ordered Mg<sub>0.2</sub>Cd<sub>0.8</sub>Te (I-4) | ML-r²SCAN and r²SCAN+rVV10 | static permittivity 9.6
MgInBr<sub>3</sub> (R-3) | ML-r²SCAN and r²SCAN+rVV10 | static permittivity 13.4
SrAlNbO<sub>5</sub> (C2/c) | ML-r2SCAN | static permittivity 31.6
HfAlIn<sub>2</sub>Fe<sub>2</sub>F<sub>20</sub> (P-3m1) | ML-r2SCAN | static permittivity 7.1
Fe2P2O7 (P-1) | ML-r²SCAN+U, with HSE06's ε∞ | static permittivity 9.5
PbSm3VO8 (P21) | ML-r2SCAN | static permittivity 17.7
LuGa<sub>2</sub>SbO<sub>7</sub> (Fddd) | ML-r2SCAN | static permittivity 15.8
TlLaTe<sub>2</sub> (R-3m) | ML-r²SCAN and r²SCAN+rVV10 | static permittivity 19.5
barium dioxide (I4/mmm) | ML-r²SCANh | static permittivity 14.9
Ba<sub>3</sub>Si<sub>4</sub>AgHgO<sub>13</sub> (P6<sub>3</sub>) | ML-r2SCAN | static permittivity 10.8
KBOC (R3m) | ML-r2SCAN | static permittivity 5.52
CsK2TlI4 (P212121) | ML-r²SCAN and r²SCAN+rVV10 | static permittivity 7.4
MgBeTe2 (P-4m2) | ML-HSEsol | static permittivity 7.9
Hf<sub>3</sub>Th<sub>2</sub>Fe<sub>5</sub>Br<sub>30</sub> (I-42m) | ML-r²SCAN+U+rVV10 and HSE06 | static permittivity 6.8
Mn<sub>2</sub>Cd<sub>3</sub>Ni<sub>4</sub>O<sub>12</sub> (R-3m) | ML-r²SCAN+U and HSE06 | static permittivity 12.3
HfZn3GeTe3O16 (P1) | ML-r2SCAN | static permittivity 14.2
NaLiSn2O5·2H2O (C2/c) | ML-r2SCAN | static permittivity 8.1
Zn<sub>2</sub>InVO<sub>6</sub> (I4/m) | ML-r²SCANh | static permittivity 44.2
nickel orthovanadate (Cm) | ML-r²SCAN+rVV10 | static permittivity 11.1
trimagnesium diarsenide (R-3c) | ML-r2SCAN | static permittivity 16.4
Sr4Ca8Ti9O30 (R-3m) | ML-r²SCAN+rVV10 | static permittivity 145
radium telluride (P-31c) | ML-r²SCAN and r²SCAN+rVV10 | static permittivity 11.4
MgLu<sub>3</sub>O<sub>8</sub> (C2/c) | ML-r²SCAN+U and HSE06 | static permittivity 10.8
SiAsS (Pnna) | ML-r²SCAN and r²SCAN+rVV10 | static permittivity 8.6
CaLa<sub>3</sub>Ti<sub>4</sub>O<sub>12</sub> (Pm) | ML-PBEsol+U | static permittivity 30.1
Cs<sub>10</sub>GdTa<sub>3</sub>SiS<sub>16</sub> (P2<sub>1</sub>) | ML-r²SCAN and r²SCAN+rVV10 | static permittivity 7.3
CrNb3(PO4)6 (C2/m) | ML-r²SCAN+U and HSE06 | static permittivity 9.6
Cl3H2HoO5Si3 (P1, no. 1) | ML-r²SCAN+rVV10 | static permittivity 4.78
RaMgTi<sub>3</sub>F<sub>16</sub> (Cmc2<sub>1</sub>) | ML-r²SCAN+rVV10 | static permittivity 9.5
cuprous sulfate (C2/c) | ML-r2SCAN | static permittivity 6.6
Sr<sub>8</sub>Cu<sub>5</sub>Mo<sub>8</sub>As<sub>2</sub>O<sub>32</sub> (P-1) | ML-r²SCAN and HSE06 | static permittivity 22.1
Ca<sub>2</sub>S<sub>3</sub> (Cmc2<sub>1</sub>) | ML-r²SCAN+rVV10 | static permittivity 12.0